Surrogate-model predictions

compound	space group	system	theory	result
gallium(III) nitride (GaN)	-	(P_N–Cu_i) defect complex	surrogate HSE06	pair binding energy (P_N^{×} + Cu_i′ -> (P_N-Cu_i)′, energy cost of separating the pair) 0.49 eV
baddeleyite-type hafnium dioxide	-	(V_O–Ni_i) defect complex	surrogate HSE06	pair binding energy (V_O^{••} + Ni_i^{••} -> (V_O-Ni_i)^{••••}, energy cost of separating the pair) -0.58 eV
magnesia (MgO)	-	(B_Mg–Li_i) defect complex	ML-estimated HSE06	pair binding energy (B_Mg^{×} + Li_i^{•} -> (B_Mg-Li_i)^{•}, energy cost of separating the pair) 0.81 eV
cubic zinc(II) sulfide	-	(Al_Zn–Sb_Zn) defect complex	ML-estimated HSE06	pair binding energy (Al_Zn^{•} + Sb_Zn^{•} -> (Al_Zn-Sb_Zn)^{••}, energy cost of separating the pair) -0.27 eV
4H-carborundum	P63mc	(Ge_Si–Cu_i) defect complex	surrogate HSE06	pair binding energy (neutral defects, energy cost of separating the pair) 0.05 eV
α-quartz SiO2	P3221	As on O's site next to interstitial Na	ML-estimated HSE06	pair binding energy (As_O′ + Na_i′ -> (As_O-Na_i)′′, energy cost of separating the pair) 0.61 eV
cubic diamond (carbon)	-	(Bi_C–Sn_C) defect complex	surrogate HSE06	pair binding energy (neutral defects, energy cost of separating the pair) -1.32 eV
α-aluminium oxide	-	(Si_Al–Si_Al) defect complex	ML-predicted HSE06	pair binding energy (neutral defects, energy cost of separating the pair) 2.34 eV
zirconium orthosilicate (ZrSiO4)	I41/amd	(B_Si–P_Si) defect complex	surrogate HSE06	pair binding energy (B_Si′ + P_Si′′′ -> (B_Si-P_Si)′′′′, energy cost of separating the pair) -0.54 eV
zinc(II) selenide (ZnSe)	-	(Zr_Zn–Li_i) defect complex	ML-HSE06	pair binding energy (Zr_Zn^{×} + Li_i^{•} -> (Zr_Zn-Li_i)^{•}, energy cost of separating the pair) 0.22 eV
diamond cubic Si	Fd-3m	In on Si's site next to interstitial N	ML-HSE06	pair binding energy (In_Si′ + N_i^{×} -> (In_Si-N_i)′, energy cost of separating the pair) 0.47 eV
rutile (titania)	-	(Al_Ti–C_O) defect complex	ML-HSE06	pair binding energy (Fermi level at the host's own trapped hole's level, energy cost of separating the pair) 0.78 eV
m-zirconium oxide	-	(F_O–Na_i) defect complex	ML-predicted HSE06	pair binding energy (neutral defects, energy cost of separating the pair) 0.42 eV
cubic calcium difluoride	-	(Al_Ca–La_Ca) defect complex	ML-predicted HSE06	pair binding energy (Al_Ca′ + La_Ca^{×} -> (Al_Ca-La_Ca)′, energy cost of separating the pair) 0.56 eV
β-gallia	-	(Nb_Ga–Zr_Ga) defect complex	ML-predicted HSE06	pair binding energy (Fermi level at the host's own trapped hole's level, energy cost of separating the pair) -0.58 eV
indium gallium zinc oxide (InGaZnO4)	P2/m	(Ag_In–S_O) defect complex, atomically ordered alloy	ML-estimated HSE06	pair binding energy (Ag_In′′ + S_O^{×} -> (Ag_In-S_O)′′, energy cost of separating the pair) 0.48 eV
aluminium nitride (AlN)	-	(Li_Al–Sr_Al) defect complex	ML-HSE06	pair binding energy (Fermi level in the middle of the gap, energy cost of separating the pair) -0.72 eV
hexagonal lanthanum(III) oxide	P-3m1	complex of an interstitial H atom and an interstitial vanadium atom	estimated HSE06	pair binding energy (H_i^{•} + vanadium_i^{•••} -> (H_i-vanadium_i)^{••••}, energy cost of separating the pair) -0.13 eV
aluminium arsenide (AlAs)	-	(V_Al–K_i) defect complex	ML-predicted HSE06	pair binding energy (V_Al′′′ + K_i^{•} -> (V_Al-K_i)′′, energy cost of separating the pair) 1.89 eV
2H-WSe2	P63/mmc	K on W's site next to interstitial Fe	ML-estimated HSE06	pair binding energy (K_W′ + Fe_i^{••} -> (K_W-Fe_i)^{•}, energy cost of separating the pair) 1.47 eV
zinc-blende GaAs	F-43m	Y on Ga's site next to interstitial Cu	surrogate HSE06	pair binding energy (Fermi level in the middle of the gap, energy cost of separating the pair) 0.19 eV
bixbyite indium sesquioxide	-	(N_O–P_In) defect complex	ML-predicted HSE06	pair binding energy (N_O^{•} + P_In^{••} -> (N_O-P_In)^{•••}, energy cost of separating the pair) 0.95 eV
zircon-type hafnium orthosilicate	-	(Cl_O–Ti_Si) defect complex	estimated HSE06	pair binding energy (Cl_O^{•} + Ti_Si′ -> (Cl_O-Ti_Si)^{×}, energy cost of separating the pair) 1.1 eV
gallium(III) antimonide (GaSb)	-	(C_Sb–Si_Sb) defect complex	estimated HSE06	pair binding energy (neutral defects, energy cost of separating the pair) -0.32 eV